crystal	symmetry	system	theory	E_vac − E_VBM [eV]
CsScSiPdS6	Cc	(010) surface, from the bulk band edges	ML-r²SCAN+rVV10	6.01
BaAl4O7	P4/mbm	(110) surface, from the bulk band edges	ML-DFT-r2SCAN	6.02